{"compound": "hexagonal strontium vanadium nitride SrV₂N₃", "space_group": "P6₃/mmc", "method": "ML-PBEsol", "bulk elastic modulus [GPa]": 210}
{"compound": "monoclinic strontium calcium vanadium oxide SrCa₃V₄O₁₂", "space_group": "Pm", "method": "ML-r2SCAN+U", "bulk elastic modulus [GPa]": 186}
{"compound": "orthorhombic yttrium indium sulfide Y₄InS₂", "space_group": "Cmcm", "method": "ML-r²SCAN", "bulk elastic modulus [GPa]": 76}
{"compound": "MgAuB4", "space_group": "Cmmm", "method": "ML-r²SCAN", "bulk elastic modulus [GPa]": 175}
{"compound": "trigonal CrCoO₄H₂", "space_group": "P3̄m1", "method": "ML-r2SCAN+U", "bulk elastic modulus [GPa]": 130}
{"compound": "cubic Ba₁₆O₁₅F", "space_group": "Im3̄m", "method": "ML-r²SCAN", "bulk elastic modulus [GPa]": 73}
{"compound": "monoclinic Sc₂TeO₆", "space_group": "P2/c", "method": "ML-r2SCAN+U", "bulk elastic modulus [GPa]": 170}
{"compound": "monoclinic nickel zinc selenide NiZn₃Se", "space_group": "P2₁", "method": "ML-r²SCAN", "bulk elastic modulus [GPa]": 76}
{"compound": "orthorhombic intermetallic Ca₂RhAl₃", "space_group": "Immm", "method": "ML-r²SCAN", "bulk elastic modulus [GPa]": 61}
{"compound": "orthorhombic In₂Sr₃O₅Cl₂", "space_group": "Cmc2₁", "method": "ML-r2SCAN+rVV10", "bulk elastic modulus [GPa]": 77}
{"compound": "cubic intermetallic Zr₄Ru₇Ga₆", "space_group": "Im3̄m", "method": "ML-r²SCAN", "bulk elastic modulus [GPa]": 180}
{"compound": "orthorhombic intermetallic TiNb₃V₆W₂", "space_group": "Pmmm", "method": "ML-r²SCAN", "bulk elastic modulus [GPa]": 183}
{"compound": "tetragonal Al₂Ba₂GeO₇", "space_group": "P4̄2₁m", "method": "ML-r²SCAN", "bulk elastic modulus [GPa]": 99}
{"compound": "monoclinic magnesium zirconium tin oxide MgZr₃Sn₂O₁₁", "space_group": "C2/m", "method": "ML-r2SCAN+rVV10", "bulk elastic modulus [GPa]": 162}
{"compound": "Hf4Si5Se", "space_group": "Immm", "method": "ML-r²SCAN", "bulk elastic modulus [GPa]": 133}
{"compound": "monoclinic In₂Ag₂SiSe₆", "space_group": "Cc", "method": "ML-r2SCAN+rVV10", "bulk elastic modulus [GPa]": 36.6}